Predictions of a model fitted to DFT for materials that may not exist (not first-principles results).

1. FeK2O7P2 (110) surface (P-42_1m), from the bulk band edges: ML-r2SCAN+U conduction band minimum below the vacuum level 1.38 eV
2. AgCr4FeS8 (110) surface (F-43m), from the bulk band edges: ML-HSE06 conduction band minimum below the vacuum level 4.98 eV
3. Cs6Rb3Lu3InCl19 (P-1), (111) surface, from the bulk band edges: ML-HSE06 conduction band minimum below the vacuum level 1.10 eV
4. GaAl7N8 (Cm), (001) surface, from the bulk band edges: ML-HSE06 conduction band minimum below the vacuum level 1.37 eV